Machine-learning estimates, not calculations

wurtzite BeO in P63mc, interstitial vanadium (V, which isn't a vacancy) next to interstitial vanadium (V, which isn't a vacancy) by ML-predicted HSE (remark: shallow levels aren't counted) => (+4/+5) CTL above the VBM 1.57 eV
polar orthorhombic HfO2 in Pca21, #29, Be(Hf)-N(i) by ML-predicted HSE (remark: shallow levels aren't counted) => (+1/+2) CTL above the VBM 1.37 eV
wurtzite ZnO in P63mc, C on O's site next to interstitial Ni by surrogate HSE (remark: shallow levels aren't counted) => (0/+1) CTL above the VBM 1.58 eV
β-Ga2O3, Li(Ga)-Y(Ga) by surrogate HSE (remark: shallow levels aren't counted) => (-2/-1) CTL above the VBM 1.74 eV
wurtzite AlN in P63mc, B on Al's site next to Te on N's site by surrogate HSE (remark: shallow levels aren't counted) => (0/+1) CTL above the VBM 5.1 eV
2H-MoS2 in P63/mmc, O on S's site next to interstitial N by ML-estimated HSE (remark: shallow levels aren't counted) => (0/+1) CTL above the VBM 0.68 eV
GaAs, W(Ga)-W(Ga) by ML-HSE (remark: shallow levels aren't counted) => (+1/+2) CTL above the VBM 0.68 eV
InP, Ga(P)-Cu(i) by estimated HSE (remark: shallow levels aren't counted) => (-1/0) CTL above the VBM 0.79 eV
Si, Zn(Si)-Mn(i) by estimated HSE (remark: shallow levels aren't counted) => (-1/0) CTL above the VBM 1.13 eV
monoclinic ZrO2 in P21/c, #14, Ca(Zr)-Fe(Zr) by ML-HSE (remark: shallow levels aren't counted) => (-3/-2) CTL above the VBM 1.82 eV
BN in F-43m, #216, As(B)-Be(i) by ML-estimated HSE (remark: shallow levels aren't counted) => (-1/0) CTL above the VBM 5.44 eV
4H-SiC in P63mc, #186, B(Si)-F(Si) by ML-HSE (remark: shallow levels aren't counted) => (0/+1) CTL above the VBM 1.16 eV
rutile TiO2 in P42/mnm, Al on Ti's site next to Ba on Ti's site by ML-estimated HSE (remark: shallow levels aren't counted) => (-1/0) CTL above the VBM 0.48 eV
HfSiO4 in I41/amd, Nb on Hf's site next to Y on Si's site by ML-estimated HSE (remark: shallow levels aren't counted) => (+1/+2) CTL above the VBM 0.36 eV
tetragonal TiSrO3, V(Sr)-Fe(i) by ML-estimated HSE (remark: shallow levels aren't counted) => (-1/0) CTL above the VBM 1.93 eV
α-quartz SiO2 in P3221, #154, C(O)-V(Si) by surrogate HSE (remark: shallow levels aren't counted) => (0/+1) CTL above the VBM 3.84 eV
GaN, C(N)-Ti(Ga) by surrogate HSE (remark: shallow levels aren't counted) => (0/+1) CTL above the VBM 0.11 eV
hexagonal La2O3 in P-3m1, #164, Sn(La)-C(i) by surrogate HSE (remark: shallow levels aren't counted) => (-3/-1) CTL above the VBM 3.98 eV
α-SnO in P4/nmm, Mn on Sn's site next to Re on Sn's site by ML-predicted HSE (remark: shallow levels aren't counted) => (0/+1) CTL above the VBM 0.56 eV